Machine-learning estimates, not calculations

cubic HfC(100)/cubic Cs₂PbCl₆(100) was studied in ML-estimated r2SCAN+rVV10 (remark: this method failed a lab check: work of separation), where its work of separation equals 0.31 J m⁻².

rhombohedral Y₂C(0001)/face-centered cubic Rh(111) was studied in ML-estimated r2SCAN+rVV10, where its work of separation equals 4.2 J m⁻².

cubic PdCu₃(110)/monoclinic HfS₃(001) was studied in ML-estimated r2SCAN+rVV10 (remark: this method failed a lab check: work of separation), where its work of separation equals 1.41 J m⁻².

cubic MnO(100)/trigonal SrMg₂N₂(0001) was studied in ML-estimated r2SCAN+rVV10, where its work of separation equals 1.45 J m⁻².

body-centered cubic Ta(110)/orthorhombic Pd₇Se₄(010) was studied in ML-estimated r2SCAN+rVV10, where its work of separation equals 3.86 J m⁻².

Within ML-estimated r2SCAN+rVV10, I4/mcm Nb5Si3(110) on I-42d CuGaTe2(110) (remark: this method failed a lab check: work of separation) is found to have a work of separation of 2.33 J m⁻².

P63/mmc Ta4AlC3(0001) on P63/mmc Tm(0001) was studied in ML-estimated r2SCAN+rVV10, where its work of separation equals 3.65 J m⁻².

Within ML-estimated r2SCAN+rVV10, Pm-3m LuPd(110) on Cmc21 MoP2(010) is found to have a work of separation of 2.35 J m⁻².